Learned estimates of DFT results for known or invented materials (not calculations)

ML-r2SCAN predicts that In$_{6}$AlBa (space group P4/mmm, #123) has an elastic constant C$_{33}$ of 72 GPa.

ML-r2SCAN gives Ru2AlB2 (space group I4/mmm) an elastic constant C$_{33}$ of 486 GPa.

ML-r2SCAN predicts that Pd$_{5}$AlPaScMg$_{6}$ (space group Cm, #8) has an elastic constant C$_{33}$ of 128 GPa.

ML-r2SCAN+rVV10 gives Sr$_{2}$SbCl (space group R$\bar{3}$m, #166) an elastic constant C$_{33}$ of 51 GPa.

ML-r2SCAN gives Tb$_{6}$Ge$_{6}$Se$_{4}$SN$_{2}$ (space group Cmcm, #63) an elastic constant C$_{33}$ of 141 GPa.

ML-r2SCAN gives Y2Pd2Cu3 (space group C2/m) an elastic constant C$_{33}$ of 152 GPa.

ML-r2SCAN predicts that ZrZn6Ga5 (space group P3) has an elastic constant C$_{33}$ of 134 GPa.

ML-r2SCAN gives cobalt trifluoride (space group R$\bar{3}$c, #167) an elastic constant C$_{33}$ of 123 GPa.

ML-r2SCAN predicts that Ag$_{3}$In$_{2}$ZrYAs (space group P2/m, #10) has an elastic constant C$_{33}$ of 114 GPa.

ML-r2SCAN predicts that Ta7Nb8C16Po (space group P-1) has an elastic constant C$_{33}$ of 476 GPa.

ML-r2SCAN gives ErIn6Ag2Sb2Rh5 (space group P4/nmm, #129) an elastic constant C$_{33}$ of 150 GPa.

ML-r2SCAN gives Sc6Ir5Sn (space group Immm) an elastic constant C$_{33}$ of 229 GPa.